Compound	Symmetry	Functional	Predicted electronic band gap [eV]
Al2GeO5	P-3m1	ML-r2SCAN+rVV10	3.9